formula; symmetry; theory; hole mass parallel to the c-axis [m0]
Sr3O6S; Ccce, #68; ML-r2SCAN; 1.9
Mn(OH)F; Pnma; ML-r2SCAN+U+rVV10; 9
TaNbMg2O6; R3, #146; ML-r2SCAN+U; 4
HfK6O5; I4mm, #107; ML-r2SCAN; 11
Mg2HfBa2N4; P2/c, #13; ML-r2SCAN+rVV10; 1.8
KTl2BiBr6; R3; ML-r2SCAN+rVV10; 4
LaLiNH; P4/nmm, #129; ML-r2SCAN; 1.6
Nb2Si2As3P3O24; P-1, #2; ML-r2SCAN; 7
LiMn(HPO4)2; P212121; ML-r2SCAN+U; 9
LiN4H12B; Pca2_1, #29; ML-r2SCAN+rVV10; 10
HfBi3Rb3S8; R-3m, #166; ML-r2SCAN; 10
MgNiTeO(PO4)2; P2/m; ML-r2SCAN+U; 6
RbYSe2O8; P-3, #147; ML-r2SCAN; 7
LuAgS2; P63/mmc; ML-r2SCAN+rVV10; 0.7
Ca3Ni2VP6O21; P-1, #2; ML-r2SCAN+U; 20
Bi3Cd3LiRb3Br19; P312, #149; ML-r2SCAN+rVV10; 14